Machine-learning estimates, not calculations

## WSi2(001) [I4/mmm] on a LaSn3(111) [Pm-3m] substrate
estimated r²SCAN+rVV10 results
work of separation: 1.93 J/m²

## P-1 CaGe2O5(010) on P63mc CdS(10-10)
estimated r²SCAN+rVV10 results
work of separation: 0.75 J/m²

## Mo(110)–ruthenium diboride-type OsB2(110) interface
estimated r²SCAN+rVV10 results
remark: this method has passed no lab check, and failed one on pairs that react
work of separation: 5.02 J/m²

## TiAl(001) [P4/mmm] on an AlInAs2(100) [P-4m2] [zincblende (110)] substrate
estimated r²SCAN+rVV10 results
remark: this method failed a lab check: work of separation
work of separation: 2.99 J/m²

## La(111)–thortveitite-type Y2Si2O7(110) interface
estimated r²SCAN+rVV10 results
remark: this method failed a lab check: a work of adhesion's change between two substrates
work of separation: 1.23 J/m²

## R-3c Ni3C(01-12) on P213 PdGa(110)
estimated r²SCAN+rVV10 results
work of separation: 3.83 J/m²

## MgAg(110) [Pm-3m] on a ThTe(111) [Pm-3m] substrate
estimated r²SCAN+rVV10 results
work of separation: 1.6 J/m²

## LaB6(111) [Pm-3m] on a Zr2Ni(110) [I4/mcm] substrate
estimated r²SCAN+rVV10 results
work of separation: 2.95 J/m²

## TaAs(101) [I4_1md] on a SrAs(10-10) [P-62m] substrate
estimated r²SCAN+rVV10 results
remark: this method failed a lab check: work of separation
work of separation: 1.7 J/m²

## R-3m Sb(0001) on I4/mcm RbN3(100)
estimated r²SCAN+rVV10 results
remark: this method failed a lab check: work of separation
work of separation: 0.22 J/m²

## YSi2(11-20) [P6/mmm] on a CdS(0001)B [P6_3mc] substrate
estimated r²SCAN+rVV10 results
remark: this method failed a lab check: work of separation
work of separation: 1.18 J/m²

## Ni3P(110) [I-4] on a Cr3Si(100) [Pm-3n] substrate
estimated r²SCAN+rVV10 results
work of separation: 3.76 J/m²

## La(001)–MnP-type NiSi(210) interface
estimated r²SCAN+rVV10 results
remark: this method has passed no lab check, and failed one on pairs that react
work of separation: 3.17 J/m²

## Zn(0001) [P6_3/mmc] on a Co(10-11) [P6_3/mmc] substrate
estimated r²SCAN+rVV10 results
work of separation: 3.45 J/m²

## I4/mmm Ba2ZrO4(110) on R-3m RbTmO2(0001)
estimated r²SCAN+rVV10 results
work of separation: 0.23 J/m²

## Al(001)–Ti-terminated 211 MAX-type Ti2GaC(0001) interface
estimated r²SCAN+rVV10 results
remark: this method has passed no lab check, and failed one on pairs that react
work of separation: 4.07 J/m²

## ThN(100) [Fm-3m] on a Cu3VS4(110) [P-43m] substrate
estimated r²SCAN+rVV10 results
remark: this method failed a lab check: work of separation
work of separation: 1.54 J/m²

## CaAg(001) [Cmcm] on a Pt3Si(10-1) [C2/m] substrate
estimated r²SCAN+rVV10 results
work of separation: 2.69 J/m²

## Cmcm ZrTe5(010) on Immm Rb2PtS2(011)
estimated r²SCAN+rVV10 results
remark: this method failed a lab check: work of separation
work of separation: 0.31 J/m²

## Ti(10-11) [P6_3/mmc] on a FeAs2(010) [Pnnm] substrate
estimated r²SCAN+rVV10 results
remark: this method failed a lab check: work of separation
work of separation: 4.23 J/m²

## Im-3m Na(100) on F-43m TiPtGe(100)
estimated r²SCAN+rVV10 results
remark: this method failed a lab check: work of separation
work of separation: 1.51 J/m²

## Nb4O5(201) [P4_2/nmc] on a Ca3GeO(110) [Imma] substrate
estimated r²SCAN+rVV10 results
remark: this method failed a lab check: work of separation
work of separation: 2.01 J/m²

## Fm-3m HfN(100) on Pnma NiSi(001)
estimated r²SCAN+rVV10 results
work of separation: 2.57 J/m²

## TmTl(100) [Pm-3m] on a Ru(0001) [P6_3/mmc] substrate
estimated r²SCAN+rVV10 results
work of separation: 3.82 J/m²

## TiRu(110) [Pm-3m] on a KAs(001) [P2_12_12_1] substrate
estimated r²SCAN+rVV10 results
remark: this method failed a lab check: work of separation
work of separation: 1.58 J/m²

## HfW2(100) [Fd-3m] on a PrH2(110) [Fm-3m] substrate
estimated r²SCAN+rVV10 results
work of separation: 2.69 J/m²

## P4/mmm MnPt(001) on P-42m AgIn5Se8(001)
estimated r²SCAN+rVV10 results
remark: this method failed a lab check: work of separation
work of separation: 1.81 J/m²

## C2/c Cu6Sn5(001) on Cmcm DyCl3(001)
estimated r²SCAN+rVV10 results
remark: this method failed a lab check: work of separation
work of separation: 0.42 J/m²

## Hf2Si(211) [I4/mcm] on a TlBiTe2(10-14) [R-3m] substrate
estimated r²SCAN+rVV10 results
remark: this method failed a lab check: work of separation
work of separation: 1.83 J/m²

## Ce(111)–matlockite-type BiOCl(001) interface
estimated r²SCAN+rVV10 results
remark: this method failed a lab check: a work of adhesion's change between two substrates
work of separation: 1.02 J/m²

## PdCu3(100) [Pm-3m] on a Nb(100) [Im-3m] substrate
estimated r²SCAN+rVV10 results
work of separation: 3.77 J/m²

## Ca3WO6(001) [P2_1/c] on a Cu2CdSnS4(001) [I-42m] substrate
estimated r²SCAN+rVV10 results
work of separation: 1.07 J/m²